Output of a DFT surrogate for materials that may not exist.

Calculations on Na2CO3 (P2_1/m) with ML-r2SCAN meta-GGA yield an ε0 − ε∞ of 3.55.
With ML-r2SCAN meta-GGA, we obtain for Dy3Mn2TeO6F5 (Aea2) (T = 300 K) a median phonon mean free path for heat conduction of 22.8 nm.
With ML-r2SCAN with spin–orbit coupling, we obtain for RbLaTe2O8 (C2/c) a k-linear spin-splitting coefficient of the valence band of 0.0000 eV Å.
With ML-r2SCAN meta-GGA, we obtain for Y5Ru2Cu (I4/mcm) a universal elastic anisotropy (AU) of 0.61.
With ML-DD-r2SCANH with spin-orbit coupling, we obtain for Al4As3P (I4_1/a) an offset of the lowest direct gap above the band gap computed with DD-r²SCANH of 0.031 eV.
With ML-r2SCAN shifted to the HSE06 gap, we obtain for TiAgH2S2NO8 (P-1) a real refractive index (589 nm) of 1.84.
With ML-r2SCAN meta-GGA, we obtain for Ce3Ti3Mn8Fe2 (P4/mmm) a reflectance (λ = 550 nm) of 54.1 %.
Calculations on SrMnAl3P3Se13O4 (P-1) with ML-r2SCAN+U yield a valence-band separation Ev1 − Ev2 within the VBM spin channel of 0.045 eV.